Values estimated by a neural network for materials that may not exist (not calculations)

At the ML-DFT-r2SCAN level, Cr2Ru2WO12 (Cmm2) shows a log moment slope with log volume of 0.82. According to ML-r2SCANh, Al6SrMg16PbAg8S32 (P-42m, tetragonal) has a magnetic moment of 0.000 μB per atom.